These calculated values have been blurred a little, so none is exact

According to approximate HSE06, the Ti-Ge pair (Ti(Al)–Ge(Al)) in wurtzite AlN (No. 186) has a pairing energy (Ge(Al)′ + Ti(Al)′ ⇌ (Ge(Al)–Ti(Al))′′, positive means attraction) of 0.39 eV. At the approximate HSE06 level, C on N's site next to a vacancy of N in h-BN (P63/mmc) (remark: C_N–v_N(-1) has rearranged away from the named sites) shows a pairing energy (Fermi energy at the conduction band edge, positive means attraction) of 0.15 eV. At the approximate HSE06 level, the F-Si pair (F(i)–Si(C)) in 4H-SiC (No. 186) shows a pairing energy (neutral defects, positive means attraction) of 1.13 eV. At the approximate HSE06 level, the As-Ag pair (As(Te)–Ag(Cd)) in cubic CdTe shows a pairing energy (Ag(Cd)′ + As(Te)′ ⇌ (Ag(Cd)–As(Te))′′, positive means attraction) of -1.15 eV. According to approximate HSE06, the In-C pair (In(Ga)–C(As)) in zinc blende GaAs (No. 216) has a pairing energy (Fermi energy at the conduction band edge, positive means attraction) of -0.1 eV. At the approximate HSE06 level, the Y-N pair (Y(Hf)–N(O)) in monoclinic HfO2 (remark: the host may rearrange around N_O–Y_Hf(+5); N_O–Y_Hf(+5) may not be converged; the host may rearrange around N_O(+6); N_O(+6) may not be converged; the host may rearrange around Y_Hf(+1)) shows a pairing energy (Fermi level at the host's own trapped hole's level, positive means attraction) of 0.9 eV. At the approximate HSE06 level, the Ga-Al pair (Ga(Hf)–Al(Hf)) in monoclinic HfZrO4 (No. 7) (an ordered alloy) (remark: some electrons of Al_Hf–Ga_Hf(-4) may be the host's own; Al_Hf–Ga_Hf(-4) may not be converged; some electrons of Ga_Hf(-3) may be the host's own; the host may rearrange around Ga_Hf(-3)) shows a pairing energy (Fermi energy at the conduction band edge, positive means attraction) of 0.55 eV. At the approximate HSE06 level, C on Si's site next to interstitial C in diamond cubic Si (Fd-3m) shows a pairing energy (Fermi energy at mid-gap, positive means attraction) of 1.25 eV. According to approximate HSE06, the H-Sn pair (H(i)–Sn(Ga)) in β-Ga2O3 (No. 12) has a pairing energy (Sn(Ga)^• + H(i)^• + 2 e⁻ ⇌ (Sn(Ga)–H(i))^×, positive means attraction) of -0.15 eV. According to approximate HSE06, the vacancy-Ge pair (v(La)–Ge(La)) in hexagonal La2O3 (No. 164) (remark: some electrons of Ge_La–v_La(-6) may be the host's own; Ge_La–v_La(-6) may not be converged; Ge_La–v_La can rearrange into a lower defect; the host may rearrange around Ge_La–v_La(-6)) has a pairing energy (Ge(La)′′′ + v(La)′′′ ⇌ (Ge(La)–v(La))′′′′′′, positive means attraction) of -1.05 eV. According to approximate HSE06, the Sc-P pair (Sc(Ga)–P(N)) in wurtzite GaN has a pairing energy (P(N)^• + Sc(Ga)^× ⇌ (P(N)–Sc(Ga))^•, positive means attraction) of -0.04 eV. According to approximate HSE06, the H-B pair (H(i)–B(Si)) in alpha-quartz SiO2 (remark: B_Si–H_i(-2) is lower with its parts further apart; the host may rearrange around B_Si–H_i(-2)) has a pairing energy (Fermi energy at the conduction band edge, positive means attraction) of -1.2 eV. At the approximate HSE06 level, Sn on In's site next to interstitial O in bixbyite In2O3 (Ia-3) shows a pairing energy (Sn(In)^• + O(i)^× ⇌ (Sn(In)–O(i))^•, positive means attraction) of -0.07 eV. According to approximate HSE06, the Cl-Al pair (Cl(Te)–Al(Zn)) in sphalerite ZnTe (remark: the host may rearrange around Al_Zn–Cl_Te(0); Al_Zn–Cl_Te can rearrange into a lower defect) has a pairing energy (neutral defects, positive means attraction) of 1.23 eV. At the approximate HSE06 level, the Mg-F pair (Mg(Al)–F(O)) in rhombohedral LaAlO3 (No. 167) shows a pairing energy (neutral defects, positive means attraction) of 5.08 eV. At the approximate HSE06 level, the O-B pair (O(i)–B(Si)) in zinc blende SiGe (an ordered alloy) (remark: B_Si(-1) can rearrange into a lower defect) shows a pairing energy (B(Si)′ + O(i)^× ⇌ (B(Si)–O(i))′, positive means attraction) of 0.33 eV. At the approximate HSE06 level, F on O's site next to Hf on Al's site in alpha-Al2O3 (R-3c) shows a pairing energy (F(O)^• + Hf(Al)′ ⇌ (F(O)–Hf(Al))^×, positive means attraction) of 1.33 eV. At the approximate HSE06 level, the vacancy-B pair (v(Be)–B(Be)) in wurtzite BeO (No. 186) (remark: some electrons of B_Be–v_Be(-5) may be the host's own; B_Be–v_Be(-5) may not be converged; B_Be(-4) can rearrange into a lower defect; B_Be(-4) may not be converged) shows a pairing energy (Fermi energy at the conduction band edge, positive means attraction) of -2.78 eV. At the approximate HSE06 level, the Cu-Al pair (Cu(Zn)–Al(Zn)) in wurtzite ZnO (No. 186) shows a pairing energy (Fermi energy at the conduction band edge, positive means attraction) of 0.32 eV. According to approximate HSE06, the O-O pair (O(i)–O(i)) in cubic Y2O3 (No. 206) (remark: O_i–O_i(-4) is lower with its parts further apart) has a pairing energy (O(i)′′ + O(i)′′ ⇌ (O(i)–O(i))′′′′, positive means attraction) of -1.19 eV. According to approximate HSE06, the vacancy-Ge pair (v(Si)–Ge(Si)) in β-Si3N4 (remark: Ge_Si–v_Si can rearrange into a lower defect; v_Si can rearrange into a lower defect) has a pairing energy (Ge(Si)^× + v(Si)′′ ⇌ (Ge(Si)–v(Si))′′, positive means attraction) of 0.25 eV. According to approximate HSE06, the Ta-Ca pair (Ta(Zr)–Ca(Zr)) in monoclinic ZrO2 (No. 14) has a pairing energy (Ca(Zr)′′ + Ta(Zr)^× ⇌ (Ca(Zr)–Ta(Zr))′′, positive means attraction) of 0.29 eV. According to approximate HSE06, a Ge-vacancy complex (v(C)–Ge(C)) in diamond (C) has a pairing energy (Fermi energy at the conduction band edge, positive means attraction) of 8.46 eV. At the approximate HSE06 level, the H-N pair (H(i)–N(O)) in monoclinic InGaZnO4 (No. 10) (an ordered alloy) (remark: N_O–H_i(+5) may not be converged; N_O(+4) may not be converged) shows a pairing energy (N(O)^•••• + H(i)^• ⇌ (N(O)–H(i))^•••••, positive means attraction) of -1.8 eV.